{"compound": "P₂TeSe₂", "space_group": "C2/m, #12", "method": "ML-r²SCAN", "hole effective mass [m₀]": 0.6}
{"compound": "lead aluminum bromide PbAl₂Br₈", "space_group": "C2/m, #12", "method": "ML-HSE", "estimated E_g [eV]": 4.4}
{"compound": "Hf₃Ge₂ on Ga₂AsP (001)", "method": "ML-r2SCAN with HSE06 band edges", "remark": "this method failed a lab check", "barrier height Φ_Bn [eV]": 1.0}
{"compound": "Ba₃SrCr₂Cl₂O₈", "space_group": "Cmce, #64", "method": "ML-r2SCAN+U", "estimated E_g [eV]": 0.8}
{"compound": "La₃Mg₃Ga₁₅CoSb₄", "space_group": "R3̄m, #166", "method": "ML-r2SCAN+rVV10", "heat of formation [eV per atom]": -0.4}
{"compound": "amorphous Si52La39Zn9 oxide", "method": "ML-r²SCAN", "remark": "a learned potential made the glass", "static dielectric constant": 12}
{"compound": "CaMg₃SiN₄", "space_group": "I4₁/a, #88", "system": "Al-for-Mg substitution", "method": "ML-r2SCAN with HSE06 band edges", "remark": "further charges may be stable", "charge-state transition level (+1/0) referenced to the VBM [eV]": 3.6}
{"compound": "Mn₄TlO₂F₈", "space_group": "Pmn2₁, #31", "method": "ML-r2SCAN+U", "bulk elastic modulus [GPa]": 97}